1. AgCuAl2S4 [I-42m], Nd at the Al position, Δμ at the growth limit of lowest defect ΔHf: ML-r²SCAN with HSE06 band edges (remark: further charges may be stable) energy of defect formation with the Fermi level at the gap centre 1.3 eV
2. Ag2BeSiS4 [I-4], interstitial H: an ML model of the study of a defect (r²SCAN, against HSE06's band edges) (remark: further charges may be stable) defect formation enthalpy at mid-gap E_F under the growth conditions most favourable to the defect 2.0 eV
3. rhombohedral BaBi2HfO6 [R3], Bi(Ba) center, under the most favorable growth conditions for the defect: ML-r²SCAN with HSE06 band edges (remark: further charges may be stable) energy of defect formation with the Fermi level at the gap centre -0.2 eV
4. triclinic Na2LaYS4 [P1], As(S) center: an ML model of the study of a defect (r²SCAN+rVV10, against HSE06's band edges) (remark: further charges may be stable) defect formation enthalpy at mid-gap E_F under the growth conditions most favourable to the defect 1.2 eV
5. monoclinic Ga2Si2O7 [P21/c], Mg(Ga) center, under the most favorable growth conditions for the defect: ML-r²SCAN with HSE06 band edges (remark: further charges may be stable) energy of defect formation with the Fermi level at the gap centre 0.4 eV
6. orthorhombic LiMgAsO4 [Cmcm], P(O) center, under the most favorable growth conditions for the defect: ML-r²SCAN with HSE06 band edges (remark: further charges may be stable) energy of defect formation with the Fermi level at the gap centre 6.4 eV
7. BaSnO3 [Pm-3m], Nd on Ba's site, in the growth that favours it most: ML-r²SCAN with HSE06 band edges (remark: further charges may be stable) energy of defect formation with the Fermi level at the gap centre -1.3 eV
8. double perovskite Ba2InTaO6, K(Ba) center: an ML model of the study of a defect (r²SCAN, against HSE06's band edges, with one trapped carrier's self-interaction removed) (remark: further charges may be stable) defect formation enthalpy at mid-gap E_F under the growth conditions most favourable to the defect -0.9 eV
9. hexagonal BaMg(BO3)F [P-6], Cl(O) center, under the most favorable growth conditions for the defect: ML-r²SCAN with HSE06 band edges (remark: further charges may be stable) energy of defect formation with the Fermi level at the gap centre 2.6 eV
10. monoclinic BaLa4Si3O13 [P21/m], O(i) center, under the most favorable growth conditions for the defect: ML-r²SCAN with HSE06 band edges (remark: further charges may be stable) energy of defect formation with the Fermi level at the gap centre 1.2 eV
11. Mg3TiO5 [Cmcm], interstitial H: an ML model of the study of a defect (r²SCAN, against HSE06's band edges) (remark: further charges may be stable) defect formation enthalpy at mid-gap E_F under the growth conditions most favourable to the defect 0.4 eV
12. orthorhombic Sr2MnS3 [Pnma], S(i) center, under the most favorable growth conditions for the defect: ML-r²SCAN with HSE06 band edges (remark: further charges may be stable) energy of defect formation with the Fermi level at the gap centre 1.2 eV
13. HfO2 [Pnma], interstitial Pd: an ML model of the study of a defect (r²SCAN, against HSE06's band edges, with one trapped carrier's self-interaction removed) (remark: further charges may be stable) defect formation enthalpy at mid-gap E_F under the growth conditions most favourable to the defect 6.5 eV
14. hexagonal BaO [P63/mmc], H(i) center, under the most favorable growth conditions for the defect: ML-r²SCAN with HSE06 band edges (remark: further charges may be stable) energy of defect formation with the Fermi level at the gap centre 0.7 eV
15. MgZnSn2As4 [I-4], interstitial Br, in the growth that favours it most: ML-r²SCAN+rVV10 with HSE06 band edges (remark: further charges may be stable) energy of defect formation with the Fermi level at the gap centre 3.0 eV
16. Tm3AlO6 [Cmc21], interstitial Ag: an ML model of the study of a defect (r²SCAN, against HSE06's band edges) (remark: further charges may be stable) defect formation enthalpy at mid-gap E_F under the growth conditions most favourable to the defect 4.7 eV
17. Zn4Te3Se [P-43m], As on Se's site, in the growth that favours it most: ML-r²SCAN+rVV10 with HSE06 band edges (remark: further charges may be stable) energy of defect formation with the Fermi level at the gap centre 0.0 eV
18. monoclinic BaGeSnS4 [P21/m], Sn(Ge) center, under the most favorable growth conditions for the defect: ML-r²SCAN+rVV10 with HSE06 band edges (remark: further charges may be stable) energy of defect formation with the Fermi level at the gap centre 0.5 eV
19. monoclinic ordered MgTiSb0.5P1.5 [C2], O(Sb) center, under the most favorable growth conditions for the defect: ML-r²SCAN with HSE06 band edges (remark: further charges may be stable) energy of defect formation with the Fermi level at the gap centre 2.2 eV
20. Mg2CdZn2Te5 [I-4m2], Al on Zn's site, in the growth that favours it most: ML-r²SCAN+rVV10 with HSE06 band edges (remark: further charges may be stable) energy of defect formation with the Fermi level at the gap centre 0.0 eV
21. orthorhombic NaZnSb [Pbca], Cr(Na) center: an ML model of the study of a defect (r²SCAN, against HSE06's band edges) (remark: further charges may be stable) defect formation enthalpy at mid-gap E_F under the growth conditions most favourable to the defect 1.0 eV
22. SrSbF7 [P21/m], Sb on Sr's site, in the growth that favours it most: ML-r²SCAN with HSE06 band edges (remark: further charges may be stable) energy of defect formation with the Fermi level at the gap centre 0.8 eV
23. HgZnS2 [Pmn21], interstitial H, in the growth that favours it most: ML-r²SCAN with HSE06 band edges (remark: further charges may be stable) energy of defect formation with the Fermi level at the gap centre 0.9 eV
24. tetragonal SrSb2F12 [P-42m], F(i) center, under the most favorable growth conditions for the defect: ML-r²SCAN+rVV10 with HSE06 band edges (remark: further charges may be stable) energy of defect formation with the Fermi level at the gap centre 1.5 eV